Sc3MnGaS7 (scandium manganese gallium sulfide) (No. 173) | ML-r2SCAN and HSE06 | maximum effective transverse piezoelectric coefficient e_31,f 0.43 C/m²
LiIn5S8 (lithium indium sulfide) (No. 216) | ML-r2SCAN | maximum effective transverse piezoelectric coefficient e_31,f 0.079 C/m²
CaYMnSnO6 (P1) | ML-r2SCAN+U and HSE06 | maximum effective transverse piezoelectric coefficient e_31,f 0.45 C/m²
Ac5Mo2O12 (Pmn21) | ML-r2SCAN+U and HSE06 | maximum effective transverse piezoelectric coefficient e_31,f 0.231 C/m²
barium metavanadate (No. 21) | ML-r2SCAN+U and HSE06 | maximum effective transverse piezoelectric coefficient e_31,f 0.131 C/m²
CaLaMnSnS6 (No. 1) | ML-r2SCAN+U and HSE06 | maximum effective transverse piezoelectric coefficient e_31,f 0.72 C/m²
C8H20ScNaO4 (No. 18) | ML-r2SCAN+rVV10 and r2SCAN | maximum effective transverse piezoelectric coefficient e_31,f 0.059 C/m²
BaHgCu2O4 (barium mercury copper oxide) (No. 158) | ML-r2SCAN and HSE06 | maximum effective transverse piezoelectric coefficient e_31,f 0.45 C/m²